Task: estimate the ML-r²SCAN with HSE06 band edges result for the TiSi₂–β-Ga₂O₃ (001) interface (remark: this method failed a lab check).
Answer: ΦBn 0.03 eV

Task: estimate the ML-HSE06+SOC result for the InₓAl₁₋ₓAs (x = 0.625)/In₀.₇₅Al₀.₂₅As₀.₅P₀.₅ interface, coherently strained to (001)-oriented Cd₀.₆₈₇₅Mg₀.₃₁₂₅Se (remark: this method failed a lab check).
Answer: valence band step from the second layer to the first layer 0.09 eV

Q: What does ML-GW (G₀W₀@HSE06) give for Rb₂Bi(ClO₄)₅ (P2₁2₁2₁)?
A: The predicted bandgap energy is 8.29 eV.

Task: estimate the ML-HSE06 result for KCaSb (P4/nmm).
Answer: predicted bandgap energy 2.28 eV

Task: estimate the ML-r2SCAN result for Pt₃CuB (C2/m).
Answer: predicted bandgap energy 0.00 eV

Task: estimate the ML model of a dielectric-dependent hybrid+SOC result for the β-(InₓGa₁₋ₓ)₂O₃ (x = 0.25)/β-(InₓGa₁₋ₓ)₂O₃ (x = 0.125) interface, coherently strained to (001)-oriented β-Ga₂O₃ (remark: this method failed a lab check).
Answer: conduction band step from the first layer to the second layer 0.17 eV

Task: estimate the ML-r2SCAN result for YScAlIr (F4̄3m).
Answer: shear modulus 38.9 GPa

Q: What does ML-r²SCAN+rVV10 give for MgPSeS₂ (C2/m)?
A: The electron effective mass is 0.64 m_0.

Task: estimate the ML-r²SCAN+rVV10 result for C₂₄H₁₆TiN₁₀Se₂ (P1̄).
Answer: valence-band hole effective mass 5.8 m_0

Task: estimate the ML-r²SCAN+rVV10 result for La₂SnSe₄ (C2/m) (remark: without LO-TO splitting).
Answer: ω_max(Γ) 181 1/cm

Q: What does ML-r²SCAN+rVV10 give for CdBBr₄ (P1̄)?
A: The valence-band hole effective mass is 3.4 m_0.

Task: estimate the ML-r²SCAN+rVV10 result for a neutral S vacancy (V_S) in Cu₂GeTe₂S (Imm2) (S-rich limit).
Answer: E_form 1.93 eV